Crystal	Symmetry	Functional	Remark	Result
Cu1 Ir2 Mn1 Pm1 Zr6	Pmmm	ML-r2SCAN	4f moments left out	magnetic moment per atom 0.001 μB per atom
In3 Sb1 Zr5	P6_3/mcm	ML-r2SCAN	-	hyperbolic bandwidth 0.000 eV